# Predictions of a model fitted to DFT for materials that may not exist (not calculations)

With ML-r2SCAN meta-GGA, we obtain for the (100) surface of CaRhAl3 (I4mm, No. 107) a work function φ of 3.90 eV.